Calculated results with some random noise added

Compound & System & Method & Remark & -2/-3 charge-state transition energy above the VBM [eV] \\
\hline
m-HfO2 & one F atom in place of a host O atom directly beside a single O vacancy & approximate HSE06 & at or just beyond a band edge in HSE06 & 5.33 \\